Predictions of a model fitted to DFT for real and hypothetical materials (not calculations)

Compound & Functional & Remark & Result \\
\hline
cubic Li(110) on top of rhombohedral Te4O9(0001) & ML-r2SCAN+rVV10 & this method failed a lab check & work of separation 3.6 J m-2 \\
amorphous silicon titanium yttrium oxynitride (Si0.87Ti0.08Y0.05O1.18N0.53) & ML-HSE06 & a learned potential made the glass & estimated gap with tail states 3.3 eV \\